Estimates, from a fitted model

For each compound: ML-estimated enthalpy of formation from the elements [eV per atom]; ML-estimated Debye temperature θ_D [kelvin]
Gd₀.₉₉Y₀.₀₁CoO₂.₉₆₈ | -2.60, 473
Nb₂Ti | -0.03, 246
ScCo3 | -0.27, 358
Cl₃I₃NRu | -0.25, 120
S7Ta3 (I-43m) | -1.05, 226
LiSTl | -0.84, 160
Sc₀.₈₁Hf₀.₁₉Al₃ | -0.45, 526
AsCu₃Se₃ | -0.19, 175
KScSe₂ | -1.84, 277
zinc chromate | -1.72, 435
CaTm | -0.02, 182
B₂S₉Tb₄ | -1.74, 304
TlAlOF2 | -2.90, 326
KVO2F2 | -2.71, 309
F9PdPt2 | -1.41, 233
CdSn | -0.01, 132
AlInS₂ | -0.99, 262
Mn₂.₈₉Fe₀.₁₁O₄ | -2.03, 482
cadmium germanium nitride | -0.13, 460
HfO₉Sr₃Ti₂ | -3.54, 494
NdPt4.8Cu0.2 | -0.60, 276
I₄MnS₈Sb₆ | -0.38, 166
CsMoS₃ | -1.00, 163
GeIr₂Zr | -0.81, 266